ML-r2SCAN meta-GGA gives monoclinic SrBa6Zn2 [No. 12] an elastic anisotropy index Aᵁ of 0.54.
ML-r2SCAN meta-GGA gives monoclinic Mo(SeO4)Sn [No. 15] an elastic anisotropy index Aᵁ of 3.2.
ML-r2SCAN meta-GGA predicts that tetragonal SmNi2Si2 [No. 139] has an elastic anisotropy index Aᵁ of 0.214.
ML-r2SCAN meta-GGA predicts that orthorhombic Gd6Y2Al16CoGe8Rh3 [No. 65] has an elastic anisotropy index Aᵁ of 0.079.
ML-r2SCAN meta-GGA predicts that orthorhombic V2Se [No. 57] has an elastic anisotropy index Aᵁ of 0.46.
ML-r2SCAN meta-GGA predicts that orthorhombic Ca2SbP2 [No. 71] has an elastic anisotropy index Aᵁ of 0.79.
ML-r2SCAN meta-GGA predicts that monoclinic MgTa2O5 [No. 13] has an elastic anisotropy index Aᵁ of 0.49.
ML-r2SCAN meta-GGA gives rhombohedral La7In3Ga6Au14 [No. 166] an elastic anisotropy index Aᵁ of 0.33.
ML-r2SCAN meta-GGA predicts that tetragonal SiY2Al3 [No. 123] has an elastic anisotropy index Aᵁ of 0.70.
ML-r2SCAN meta-GGA predicts that tetragonal Ag2PtIn [No. 139] has an elastic anisotropy index Aᵁ of 1.75.
ML-r2SCAN+rVV10 gives tetragonal EuSiSb [No. 129] an elastic anisotropy index Aᵁ of 1.08.
ML-r2SCAN meta-GGA predicts that triclinic Pt4La5Bi [No. 2] has an elastic anisotropy index Aᵁ of 0.68.